Machine-learning estimates for known or invented materials:

BaNbO3 [Pm-3m], (110) surface | ML-r2SCAN | electron work function 3.0 eV
GaRb₃O₃ [#12], vacancy-mediated rubidium self-diffusion, ion charge: 3, path: the easiest | ML-r²SCAN on a learned potential's paths | diffusion barrier 0.4 eV
Sr2Pd3Ga5 [Ibam] | ML-r2SCAN | plasma frequency ω_p 3.4 eV
amorphous Sc86Ta9La5 oxide | ML-r²SCAN with HSE06's shift (remark: a learned potential made the glass; this method failed a lab check) | estimated E_g (Tauc) 5.2 eV
amorphous B₂O₃-CaO-SiO₂ (25.8 mol% CaO and 22.7 mol% SiO₂, balance B₂O₃) | ML-r2SCAN (remark: a learned potential made the glass) | static k value 5.5
Ba3Zn4TeC4O18 [R32] | ML-r2SCAN | m_h 5 m_0
Ga₈Ca₃P₁₄ [#14], phosphorus vacancy defect (Vac(P)) | ML-r²SCAN with HSE06 band edges (remark: further charges may be stable) | (0/-) acceptor level above the valence band 0.9 eV
Pb(111)–1L-GaTe interface | ML-r²SCAN+rVV10 with HSE06 band edges (remark: this method failed a lab check) | electron barrier height 0.4 eV
cubic ZnS(110) on top of rhombohedral KErTe₂(101̄4) | ML-r²SCAN+rVV10 with HSE06 band edges (remark: 4f levels left out) | valence-band offset (ZnS minus KErTe₂) -1.5 eV
amorphous Ge₄₉Se₃₅Sb₁₆ | ML-r²SCAN+rVV10 (remark: a learned potential made the glass) | mass density (ρ) 5.1 g/cc
ZnHgGe₂Sb₄ [#121] | ML-r2SCAN | formation energy per atom 0.0 eV/atom
AuAs₂ [#205] | ML-r2SCAN | bulk elastic modulus 100 GPa
La6ZnSn [Pmm2] | ML-r2SCAN | ρ(300 K) 175 uOhm cm
In₄P₆O₂₁ [#5] | ML-HSE06 | estimated VBM–CBM gap 5.6 eV
amorphous Ge₃₂Se₂₅Te₂₄Sb₁₉ | ML-r2SCAN (remark: a learned potential made the glass) | static k value 30
amorphous Sc52Zn27Mg21 oxide | ML-r²SCAN+rVV10 (remark: a learned potential made the glass) | formation energy relative to the pure elements -3.1 eV/atom
amorphous As₆₁Sb₃₃Si₆ | an ML model of a learned potential | mass density (ρ) 5.2 g/cc
Zn₂S₃ [#59] | ML-r²SCAN+rVV10 | G-modulus 22 GPa
Sc3ZrO6 [P21/m] | ML-r2SCAN | G-modulus 98 GPa
ZnTe2O5 [Pbcn] | ML-HSE06 | estimated VBM–CBM gap 3.5 eV
CoIn₃KS₆ [#155] | ML-r2SCAN | r2SCAN electronic dielectric constant 5.3
PdMo [#11], (102̄) surface plane | ML-r2SCAN | electron work function 4.6 eV
amorphous Te₈₅P₁₀Sb₅ | ML-r2SCAN (remark: a learned potential made the glass) | static k value 40
K3PaGe2Te6 [C2/m] | ML-r²SCAN+rVV10 | m_h 1.0 m_0
K(110)/zircon-structured HfSiO₄(100) | ML-r²SCAN+rVV10 with HSE06 band edges | electron barrier height 1.5 eV
crystalline TaZrC2 on amorphous Al2O3 with 4.5 O/nm² between them | ML-r2SCAN (remark: a learned potential made the glass) | unrelaxed W_sep 2.5 J/m2
IrRh₁₂Mn₃ [#123], interstitial manganese (Mnᵢ) diffusion, path: the easiest | ML-r²SCAN on a learned potential's paths | diffusion barrier 1.0 eV
Tc solute in Ag at 500 K | ML-r2SCAN | GB segregation free energy 0.0 eV
Ta₂Mg₄O₉ [#165], oxygen vacancy defect (Vac(O)) | ML-HSE06 (remark: further charges may be stable) | (+/0) donor level above the valence band 3.9 eV
orthorhombic Cu₂GeTe₃(010) on top of rhombohedral Ca₂PI(101̄4) | ML-r²SCAN+rVV10 with HSE06 band edges (remark: this method failed a lab check) | electron barrier height 1.4 eV
MgSc on an amorphous ZrO₂ substrate | ML-r2SCAN (remark: a learned potential made the glass) | unrelaxed W_sep 3.4 J/m2
CoBaP [#64], (101) surface plane | ML-r²SCAN+rVV10 | E_surf 0.9 J/m2